Formula  Symmetry  Method  Highest infrared-active longitudinal optical mode frequency [cm-1]
monoclinic CoTi2O2(AsO4)2  #14  ML-r2SCAN+U and HSE06  1009
cubic SrIn2F8  #212  ML-r2SCAN+U and HSE06  555
hexagonal Ca3Mg9Fe8Te4O36  #186  ML-r2SCAN+U and HSE06  802
Mg5Cd6Se8S3  R3m  ML-r2SCAN and r2SCAN+rVV10  360
Na2YPuGeS5  P21/c  ML-r2SCAN and r2SCAN+rVV10  340
orthorhombic CsRb2CaF5  #71  ML-r2SCAN and HSE06  457
tetragonal AgZn2BO4  #121  ML-r2SCAN  962
trigonal nickel thioindate  #164  ML-r2SCAN+rVV10 and PBEsol+U  378
cubic sodium fluoride  #225  ML-r2SCAN  418
orthorhombic Rb2As5  #19  ML-r2SCAN+rVV10 and r2SCAN  269
rhombohedral MgZrTe3  #148  ML-r2SCAN and r2SCAN+rVV10  248
hexagonal ordered Ba0.5Sr0.5S  #194  ML-r2SCAN+rVV10 and r2SCAN  282